# Approximate values from a learned model for possibly hypothetical materials

Task: estimate the ML-r2SCAN result for orthorhombic La5YSnRh14 in Pmc21.
Answer: density ρ 10.0 g/cm3

Task: estimate the ML-r2SCAN result for orthorhombic AgSe in Cmcm.
Answer: bulk resistivity × electron mean free path 26.3 ×10⁻¹⁶ Ω m²

Task: estimate the ML-r2SCAN result for cubic LaScF6 in Fm-3m.
Answer: estimated direct-gap volume deformation potential a_V -5.52 eV

Q: What does ML-r2SCAN give for tetragonal Sn2MgIn in P4/mmm?
A: The density ρ is 6.27 g/cm3.